At the ML-r2SCAN meta-GGA level, CsCaPO$_4$ in Cmcm, no. 63 shows a hole Fröhlich parameter α$_h$ of 8.4.

At the ML-r2SCAN+rVV10 and r2SCAN level, Ac4N2Te3 in Pnma shows a hole Fröhlich parameter α$_h$ of 1.81.